TcB3O8 [I4/m]; ML-r2SCAN+rVV10; predicted band gap: 2.16 eV
orthorhombic Pd3Te2 (110) deposited on cubic Cu (111), coincidence cell 3; ML-r2SCAN+rVV10 (remark: this method failed a lab check); work per unit area to separate the interface into two free surfaces: 2.27 J/m2
Mg3NiPd12 [P4/mmm]; ML-r2SCAN meta-GGA; plasma frequency: 4.47 eV
NiZr2Se4 [C2/m]; ML-r2SCAN+rVV10; plasma frequency: 1.64 eV
ZrRu3Zn2 [Cmmm], neutral Zn vacancy, Zn-rich; ML-r2SCAN meta-GGA; E_f: 2.31 eV
BaGaAsO [P6_3mc]; ML-r2SCAN meta-GGA; ε_elec from r2SCAN: 7.37
melt-quenched amorphous Si0.89B0.11O0.778N0.778; ML-r2SCAN meta-GGA (remark: a learned potential made the glass); DC dielectric constant: 5.86
Ni3GaSn2 [P6/mmm], Ga migration by the vacancy mechanism, path: the easiest; ML-r2SCAN on a learned potential's paths; migration energy ΔE_m: 1.50 eV
CaGeN2 [Pna21], (100) surface; ML-r2SCAN meta-GGA; IP: 3.73 eV
K3AlIn6Ga2P10 [P2_1/c], Al monovacancy (V_Al), under the most favorable growth conditions for the defect; ML-r2SCAN with HSE06 band edges (remark: further charges may be stable); defect formation energy at mid-gap: 2.00 eV
LiFe2Pd2 [I4/mmm], (103) slab; ML-r2SCAN meta-GGA; WF: 4.00 eV
Ca7Mn4O12 [P2_1/c]; ML-HSE06 hybrid DFT; high-frequency dielectric constant: 4.14
ZrTe2–ML BiOCl interface; ML-r2SCAN+rVV10 with HSE06 band edges (remark: this method failed a lab check); Schottky barrier Φ_n: 0.32 eV
Cu in Ti at 550 K; ML-r2SCAN meta-GGA; Gibbs free energy of grain boundary segregation: -0.40 eV
amorphous Fe49Ba31Zr20; ML-r2SCAN meta-GGA (remark: a learned potential made the glass); volumetric mass density: 5.35 g/cm^3
Ge6MgO8 [P2/m], (100) slab; ML-r2SCAN meta-GGA; DFT-r2SCAN OH adsorption energy: 0.83 eV
Ba2SrWO6 [Fm-3m], (111) slab; ML-r2SCAN+U; IP: 3.16 eV
Ba2MgIrO6 [P2_1/c]; ML-r2SCAN meta-GGA (remark: without LO-TO splitting); highest phonon wavenumber at q = 0 (without LO–TO splitting): 755 cm^-1
AgPbCl3 [Cm], (111) surface; ML-r2SCAN meta-GGA; IP: 6.49 eV
AgMg2AlSe4 [I-42m], (101) slab, from the bulk band edges; ML-r2SCAN+rVV10; IP: 6.07 eV
melt-quenched amorphous Ge49S51; ML-r2SCAN+D3 (remark: a learned potential made the glass); predicted electronic band gap ignoring tail states: 1.73 eV
Mg3ZnGe15Te16Se3 [P1]; ML-r2SCAN+rVV10; E_form: -0.21 eV atom⁻¹
ZnTa2N4 [Cmcm]; ML-r2SCAN meta-GGA; ε_elec from r2SCAN: 11.3
amorphous SiO2–HfO2 dielectric stack incorporating a layer of In–Mg–O with cation fractions of 50% In and 50% Mg; ML-r2SCAN meta-GGA (remark: a learned potential made the glass; this method failed a lab check; the HfO2 is largely crystalline); change in threshold voltage: -0.270 V
Na3SrCo3O10 [P1]; ML-r2SCAN+U; E_form: -1.36 eV atom⁻¹
Ba2CdRhO6 [Fm-3m], (111) surface, from the bulk band edges; ML-r2SCAN+U; IP: 4.41 eV
K2HgGeTe4 [I-42m]; ML-HSEsol; predicted band gap: 0.91 eV
sodium gallate [R-3m]; ML-r2SCAN+U and HSE06; ε(0): 10.0
Ca11Al14O32 [C2], Si on Al's site; ML-r2SCAN with HSE06 band edges (remark: further charges may be stable); transition level ε(+/0) measured from the VBM: 4.76 eV
TlBrCl2 [P-1]; ML-HSE06 hybrid DFT; predicted band gap: 2.73 eV
Al2GeO4(OH)2 [C2/c]; ML-r2SCAN meta-GGA; ε_elec from r2SCAN: 2.91
melt-quenched amorphous Si0.52Sr0.39Sc0.09O1.299N0.177; ML-r2SCAN meta-GGA (remark: a learned potential made the glass); formation energy per atom: -2.95 eV atom⁻¹